Within ML-r²SCAN+rVV10, AgCeAsO in P4/nmm, tetragonal (remark: without LO-TO splitting) is found to have a highest zone-center phonon frequency of 425 cm-1. Within ML-r²SCAN+rVV10, Al(100) on HfRu(111) (remark: this method failed a lab check) is found to have a work of separation of 4.45 J/m². Within an ML model of the study of a defect (r²SCAN, against HSE06's band edges), hydrogen in an interstitial position in Ta6Sr5O20 in P-1, triclinic (remark: further charges may be stable) is found to have a defect's formation energy in mid-gap, under the growth that favours it of -0.27 eV. Within ML-r²SCAN, Rh9Pt2MoTa2Ca in P4/mmm, tetragonal is found to have an estimated band gap of 0.00 eV. Within an ML model of a dielectric-dependent hybrid+SOC, NaSbO3/LaLu0.5Al0.5O3 on a (001) NaTa0.5Sb0.5O3 substrate (remark: this method failed a lab check) is found to have an electron barrier from the first layer into the second of 3.76 eV. Within ML-r²SCAN+U, a (10-10)-oriented V4MnO5 surface in P63/mmc, hexagonal (from the bulk band edges) is found to have an ionization energy of 3.66 eV. Within ML-r²SCAN, the Ba_Au–Au_Ba double antisite in Au4Ba2Ge5 in Fmmm, orthorhombic (charge: 0) is found to have an energy to exchange two nearby atoms of 2.65 eV. Within ML-r²SCAN, AlPd in Pm-3m, cubic is found to have a phonon-limited resistivity at 300 K of 7.1 μΩ cm.